These calculated values have been blurred a little, so none is exact

With approximate HSE06, we obtain for a vacancy of Zr next to interstitial H in ZrSiO4 (space group I41/amd) a -1/-3 ionization level above the VBM of 2.51 eV. Calculations on the Si_Zr-F_i pair in monoclinic ZrO2 (space group P21/c) with approximate HSE06 (remark: the host may rearrange around Si_Zr–F_i(0); Si_Zr–F_i can rearrange into a lower defect; the host may rearrange around F_i(0); F_i can rearrange into a lower defect) yield a complex binding energy for total charge 0 of 1.06 eV. Calculations on a complex of F at an interstitial site and a single Ge vacancy at nearest-neighbour separation in SiGe, ordered as zinc blende (the real alloy is random) with approximate HSE06 (remark: v_Ge–F_i can rearrange into a lower defect; v_Ge(-1) can rearrange into a lower defect; F_i can rearrange into a lower defect) yield a binding energy of the pair in charge state -2 of 2.84 eV. With approximate HSE06, we obtain for Ta at a site normally held by Hf directly beside Y substituting for Hf in monoclinic HfO2 (space group P21/c) a binding energy (positive if they attract) (Fermi level at mid-gap) of -0.03 eV. With approximate HSE06, we obtain for one La atom in place of a host Al atom paired with the V_O defect at nearest-neighbour distance in α-Al2O3 a binding energy associated with La_Al(0) + v_O(-2) → La_Al–v_O(-2) of 1.74 eV. Calculations on the N_Si-Ni_i complex in diamond cubic Si (space group Fd-3m) with approximate HSE06 yield a binding energy (positive if they attract) (N_Si(+1) + Ni_i(0) → N_Si–Ni_i(+1)) of 0.11 eV. With approximate HSE06, we obtain for substitutional nitrogen on the selenium sublattice paired with tantalum replacing a tungsten atom in bulk 2H-WSe2 a complex binding energy for total charge 0 of 1 eV. Calculations on a Zn_In substitution beside a Hf_In substitution in bixbyite In2O3 with approximate HSE06 yield a binding energy (positive if they attract) (Hf_In(+1) + Zn_In(0) → Hf_In–Zn_In(+1)) of 0.34 eV. With approximate r2SCAN, we obtain for Mg in interstitial configuration, q = +2 in ZnSe (zinc-blende) a rate-limiting migration barrier (in all three dimensions) of 0.61 eV. With approximate HSE06, we obtain for the 1NN complex of the S_O substitutional defect with the Zn monovacancy in wurtzite ZnO (space group P63mc) (remark: S_O–v_Zn can rearrange into a lower defect) an association energy for S_O(0) + v_Zn(-2) → S_O–v_Zn(-2) of 0.31 eV. With approximate HSE06, we obtain for Sn on the Si sublattice in the first coordination shell of the O_i defect in α-quartz SiO2 (space group P3221) (remark: the host may rearrange around Sn_Si–O_i(-1)) a -1/-2 level relative to the VBM of 4.36 eV. With approximate HSE06, we obtain for substitutional F on the O site with the C_O substitutional defect as its nearest neighbour in Hf0.5Zr0.5O2 in hafnia's polar orthorhombic form, with Hf and Zr in alternate (001) planes (remark: the host may rearrange around C_O–F_O(+7); C_O–F_O(+7) may not be converged; the host may rearrange around C_O(+6); C_O(+6) may not be converged) an association energy for C_O(+6) + F_O(+1) → C_O–F_O(+7) of -1.58 eV. Calculations on the Ca-on-Ga substitution in the first coordination shell of an empty N lattice site in wurtzite GaN with approximate HSE06 yield a +1/0 level relative to the VBM of 0.93 eV. Calculations on the nearest-neighbour configuration of B at a site normally held by Ga and Si on the As sublattice in zinc-blende GaAs with approximate HSE06 (remark: B_Ga–Si_As(-1) can rearrange into a lower defect) yield a pair binding energy for a Fermi level at the valence band's top of 0.41 eV. Calculations on interstitial P atoms carrying total charge -1 in fluorite CaF2 with approximate r2SCAN yield a kinetic barrier to long-range diffusion (within the (1 1 1) plane) of 0.17 eV. With approximate r2SCAN, we obtain for Sn in interstitial configuration, q = +2 in MoS2 (space group P63/mmc) (bulk 2H) (remark: r2SCAN's barrier changed by -0.30 eV from the smaller supercell to the larger, so it may not be converged in the cell's size) a diffusion barrier (within the (0 0 1) plane) of 1.35 eV. Calculations on the F_O-Sr_La complex in hexagonal La2O3 (space group P-3m1) with approximate HSE06 yield a binding energy (positive if they attract) (F_O(+1) + Sr_La(0) → F_O–Sr_La(+1)) of 0.16 eV. Calculations on the Be_Al-Ca_Al complex in w-AlN with approximate HSE06 (remark: the host may rearrange around Be_Al–Ca_Al(+1)) yield a +1/0 ionization level above the VBM of 1.02 eV. Calculations on Te(C) diffusing via V(C) carrying total charge 0 in diamond with approximate r2SCAN (remark: r2SCAN's barrier changed by -0.51 eV from the smaller supercell to the larger, so it may not be converged in the cell's size) yield an activation energy for migration (in all three dimensions) of 10.87 eV. Calculations on the Si_Ga-V_In complex in InGaZnO4 (space group P2/m) (an ordered alloy) with approximate HSE06 (remark: Si_Ga–v_In(+1) can rearrange into a lower defect; the host may rearrange around Si_Ga–v_In(+1); Si_Ga–v_In can rearrange into a lower defect; the host may rearrange around v_In(0)) yield an energy lowering upon pairing, Si_Ga(+1) + v_In(0) → Si_Ga–v_In(+1) of 0 eV. With approximate HSE06, we obtain for the 1NN complex of N at a site normally held by P with a vacancy on the In sublattice in zinc-blende InP (remark: N_P–v_In(+1) can rearrange into a lower defect; the host may rearrange around N_P–v_In(+1); N_P–v_In can rearrange into a lower defect; v_In(0) can rearrange into a lower defect; the host may rearrange around v_In(0); v_In can rearrange into a lower defect) a complex binding energy, N_P(0) + v_In(0) + h⁺ → N_P–v_In(+1) of 0.99 eV. Calculations on Ta(i) with charge +5 in GeO2 (space group P3121) (α-quartz) with approximate HSE06 (remark: r2SCAN's barrier changed by +0.38 eV from the smaller supercell to the larger, so it may not be converged in the cell's size) yield a rate-limiting migration barrier (in all three dimensions) of 2.09 eV. With approximate HSE06, we obtain for the C_O-C_O complex in beta-Ga2O3 (space group C2/m) a defect-pair binding energy for C_O(0) + C_O(+1) → C_O–C_O(+1) of 3.19 eV. Calculations on Cr on interstitial sites in the +3 charge state in TiO2 (rutile, unpaired electrons: 3) with approximate r2SCAN (remark: By the program's test, r2SCAN's top is a crossing of two electronic states, and not a smooth saddle) yield an energy barrier for diffusion (excluding formation) (along [0 0 1]) of 1.31 eV.